Estimated by a model fitted to DFT

{"compound": "PrScO3(001)/tetragonal BaTiO3(110)", "method": "ML-predicted r2SCAN+rVV10", "work of separation per unit area [J m-2]": 2.82}
{"compound": "SnO2(101)/CuCl(110)", "method": "ML-predicted r2SCAN+rVV10", "work of separation per unit area [J m-2]": 0.93}
{"compound": "AlB2(0001)/CaTi2O4(010)", "method": "ML-predicted r2SCAN+rVV10", "work of separation per unit area [J m-2]": 2.58}
{"compound": "Pt3Si(11-1)/GaPO4(10-10)", "method": "ML-predicted r2SCAN+rVV10", "remark": "this method failed a lab check: work of separation", "work of separation per unit area [J m-2]": 0.74}